Approximate values from a learned model for real and hypothetical materials (not first-principles results).

crystal & symmetry & case & theory & remark & result \\
\hline
Ca3SnO & Pm-3m & O-site C & an ML model of the study of a defect (r2SCAN, against HSE06's band edges) & further charges may be stable & defect formation energy at mid-gap under the most favorable growth conditions 1.52 eV \\
Ba2SrWO6 & R-3 & Sr-site Li, at the chemical potential limit most favorable to the defect & ML-r2SCAN with HSE06 band edges & further charges may be stable & defect formation enthalpy with the Fermi energy at midgap 0.05 eV \\
KAsP2O7 & P-1 & O vacancy, at the chemical potential limit most favorable to the defect & ML-r2SCAN with HSE06 band edges & further charges may be stable & defect formation enthalpy with the Fermi energy at midgap 1.63 eV \\
Cu2AlBSe4 & I-4 & Al-site Mg, at the chemical potential limit most favorable to the defect & ML-r2SCAN with HSE06 band edges & further charges may be stable & defect formation enthalpy with the Fermi energy at midgap -0.35 eV \\
Sr4PtSb2 & I-42d & Sr-site Pd, at the chemical potential limit most favorable to the defect & ML-r2SCAN with HSE06 band edges & further charges may be stable & defect formation enthalpy with the Fermi energy at midgap 1.81 eV \\
Bi2Mo3O12 & P21/c & H in an interstitial position & an ML model of the study of a defect (r2SCAN, against HSE06's band edges) & further charges may be stable & defect formation energy at mid-gap under the most favorable growth conditions -0.13 eV \\
Zn8Hg7I28BrCl & I-4 & S on I's site & an ML model of the study of a defect (r2SCAN+rVV10, against HSE06's band edges) & further charges may be stable & defect formation energy at mid-gap under the most favorable growth conditions 1.03 eV \\
Bi2ZnB2O7 & Pba2 & Bi vacancy, at the chemical potential limit most favorable to the defect & ML-r2SCAN with HSE06 band edges & further charges may be stable & defect formation enthalpy with the Fermi energy at midgap 2.33 eV \\